Output of a DFT surrogate for known or invented materials

At the ML-r2SCAN level, tetragonal Mo1 Pd3 Zn12 (P4/mmm, #123) shows a Drude plasma frequency of 5.0 eV.
According to ML-r2SCAN, the (010) surface of monoclinic Nb1 O5 V1 (Cc, #9) has an E_vac − E_VBM of 8.0 eV.
According to ML-r2SCAN+rVV10, the (213) surface of C6H7Br2NO (I-4m2) has a specific surface energy of 0.2 J m⁻².
According to ML-r2SCAN+U+rVV10, KCdAsCl6 (P-6c2) has an effective mass of electrons of 1.9 m0.